Rough figures, taken from calculations and perturbed at random

wurtzite AlN, silicon on the aluminum site; approximate HSE06; transition level above valence band (+1/-1) 5.06 eV